Machine-learning estimates, not calculations

α-Al2O3 in R-3c, La on Al's site next to interstitial vanadium (V, which isn't a vacancy) by estimated HSE06 (remark: shallow levels aren't counted) → (2+/+) defect level above the top of the valence band 4.18 eV
4H-carborundum, $\mathrm{V_{Si}}$-$\mathrm{Zn_{Si}}$ by ML-estimated HSE06 (remark: shallow levels aren't counted) → (0/-) defect level above the top of the valence band 0.96 eV
monoclinic HfO2 in P21/c, Y on Hf's site next to interstitial N by ML-predicted HSE06 (remark: shallow levels aren't counted) → (3+/2+) defect level above the top of the valence band 0.11 eV